Surrogate-model predictions

Calculations on one O atom in an interstitial position next to In occupying one Hf site in monoclinic HfO2 with ML-estimated HSE06 yield a binding energy (positive if they attract) (between neutral defects) of 0.9 eV. With surrogate HSE06, we obtain for a Se atom occupying an O site beside substitutional Fe on the Al sublattice in α-Al2O3 a fixed-charge binding energy (q = +1) of 0.97 eV. Calculations on the Si_Al substitutional defect next to substitutional Mn on the Al site in wurtzite AlN with ML-estimated HSE06 yield a Fermi-level-dependent binding energy at the conduction band's bottom of 0.55 eV. With ML-HSE06, we obtain for Cd on B's site next to Sc on B's site in cubic BN a binding energy (attraction positive) for Cd_B(0) + Sc_B(0) → Cd_B–Sc_B(0) of 0.29 eV. Calculations on an extra, interstitial fluorine atom beside yttrium replacing a lanthanum atom in hexagonal La2O3 with ML-HSE06 yield a binding energy with pair and constituents neutral of 0.19 eV. Calculations on an Al atom occupying a Si site next to an Al atom occupying a Si site in beta-Si3N4 with ML-estimated HSE06 yield a binding energy of the pair in charge state 0 of 0.31 eV. With ML-HSE06, we obtain for a nearest-neighbor pair of a Sb atom occupying a Ga site and B replacing a Ga atom in β-Ga2O3 [C2/m] a binding energy in the neutral charge state of 0.49 eV. With surrogate HSE06, we obtain for the P_Ca-H_i complex in CaF2 [Fm-3m] a binding energy (positive if they attract) (between neutral defects) of 4.19 eV. Calculations on B on the Si sublattice and Be on the Si sublattice side by side in 3C-SiC [F-43m] with ML-predicted HSE06 yield a binding energy (positive if they attract) (between neutral defects) of 0.63 eV. With ML-predicted HSE06, we obtain for substitutional Fe on the Mg sublattice beside B substituting for Mg in periclase (MgO) a reaction energy gain for B_Mg(+1) + Fe_Mg(0) → B_Mg–Fe_Mg(+1) of 0.63 eV. Calculations on one As atom in place of a host In atom paired with Be at an interstitial site at nearest-neighbour distance in crystalline InGaZnO4, with Ga and Zn ordered in rows with ML-HSE06 yield a charge-neutral pair binding energy of 0.76 eV. With estimated HSE06, we obtain for the W_Y-V_Y complex in bixbyite Y2O3 a binding energy of the -3 complex of 0.41 eV. Calculations on Ga on the Zn site paired with an extra, interstitial Li atom in wurtzite ZnO with ML-estimated HSE06 yield a complex binding energy, Ga_Zn(+1) + Li_i(+1) → Ga_Zn–Li_i(+2) of -0.56 eV. Calculations on the nearest-neighbour configuration of an interstitial Li atom and one Cr atom in an interstitial position in zircon, ZrSiO4 with surrogate HSE06 yield a Fermi-level-dependent binding energy at the valence band's top of -0.91 eV. Calculations on a complex of a Ga_Zr substitution and substitutional Si on the O sublattice in monoclinic ZrO2 with estimated HSE06 yield a binding energy in the neutral charge state of 4.12 eV. With ML-estimated HSE06, we obtain for Sb substituting for Ga beside a Be atom occupying a Ga site in hexagonal GaN a binding energy (positive if they attract) (Be_Ga(-1) + Sb_Ga(+2) → Be_Ga–Sb_Ga(+1)) of 1 eV.